Output of a DFT surrogate for known or invented materials (not first-principles results)

Crystal; Theory; Remark; Ideal work of separation [J m-2]
ZnGeO3 (0001) (R-3) on top of MgBr2 (0001) (P-3m1); ML-r²SCAN+rVV10; this method failed a lab check; 0.34
TmOI (001) (P4/nmm) on top of AlGaN2 (010) (Pmc2_1) [wurtzite (10-10)], fit 2; ML-r²SCAN+rVV10; this method failed a lab check; 0.32
P-3m1 CaCd2P2(10-11) on Fm-3m NaCl(100); ML-r²SCAN+rVV10; this method failed a lab check; 0.42
YAg (110) (Pm-3m) on top of In2O3 (110) (Ia-3); ML-r²SCAN+rVV10; this method failed a lab check; 3.44
ZrO2 (001) (P4_2/nmc) on top of YGe (010) (Cmcm); ML-r²SCAN+rVV10; this method failed a lab check; 1.77
Fm-3m BaS(100) on Pbcm TlF(001), fit 3; ML-r²SCAN+rVV10; this method failed a lab check; 0.54
Nb3S4 (10-10) (P6_3/m) on top of TiO2 (101) (P4_2/mnm); ML-r²SCAN+rVV10; this method failed a lab check; 1.47
Ni3N (0001) (P6_322) on top of SrBi2O4 (100) (C2/m); ML-r²SCAN+rVV10; this method failed a lab check; 1.01
Fd-3m Ag2MoO4(110) on Pm-3m NbRh3(110); ML-r²SCAN+rVV10; this method failed a lab check; 2.97
ZrO2 (100) (P4_2/nmc) on top of CaP (10-10) (P-62m), fit 2; ML-r²SCAN+rVV10; this method failed a lab check; 1.64
Mo2N (001) (I4_1/amd) on top of AlInP2 (112) (P-4m2) [zincblende (110)]; ML-r²SCAN+rVV10; this method failed a lab check; 1.97
CrO2 (100) (P4_2/mnm) on top of Nb3Al2C (110) (P4_132); ML-r²SCAN+rVV10; this method failed a lab check; 3.91